Estimates, from a fitted model

ML-estimated Knoop hardness [HV]
Hf3B2 = 1602
PtSn₀.₇₆₅Ge₀.₀₈₅Sb₀.₁₂Bi₀.₀₃₅ = 587
Ta₀.₉Zr₀.₁ = 216
Zr₀.₁₅Ti₀.₈₅N₀.₉₈ [Fm3̄m] = 2030
MnBa₂.₄Sr₉.₆ = 52
LaYb₂SbO₇ = 1174
Ag₄C₃N₄O₂ = 156